Estimated by a model fitted to DFT

| Formula | Functional | Work of interfacial separation [J m⁻²] |
|---|---|---|
| cubic TbMg(110)/cubic Cs(110) stack | ML-estimated r2SCAN+rVV10 | 0.37 |